Please note that all values here are machine-learned estimates of the indicated method's results, not actual calculations or measurements. Some random noise has been added.

Within the estimated HSE06 approximation, the association energy (isolated defects minus complex) for neutral defects for a pair made of an interstitial Al atom and a Pt substitutional in Si-I takes the value 2.3 eV.
In the estimated HSE06 description of the Y_Ge-Si_Ge complex in diamond-cubic Ge, the association energy (positive means attraction) for neutral pair from neutral constituents is 0.2 eV.
For the complex binding energy for neutral defects (energy cost of separating the pair) of a gold-on-germanium substitution next to tantalum at an interstitial site (Au_Ge–Ta_i) in zinc blende Si0.5Ge0.5 (atomically ordered alloy), estimated HSE06 yields 1.70 eV.
Within estimated HSE06, the binding energy (positive if they attract) (between neutral defects) for the (Ge_Si + N_Si) complex in Si comes to 0.16 eV.
The entry for a pair made of a substitutional Cl dopant and interstitial Ti in diamond-cubic Ge (Fd-3m) records the estimated HSE06 E_bind (positive if bound) for neutral defects as 2.2 eV.
We consider a defect pair of a Cl interstitial defect and Co at a substitutional site (Cl_i–Co_Si) in diamond cubic Si, for which the estimated HSE06 binding energy (positive if they attract) (between neutral defects) is about 1.2 eV.
